According to ML-r2SCAN+rVV10, the (021) face of Ba1 H1 O4 V1 [#7] has a surface energy of 0.63 J/m2.

According to ML-DFT-r2SCAN, the (001) face of Ba2 Ge1 S4 [#14] has a surface energy of 0.37 J/m2.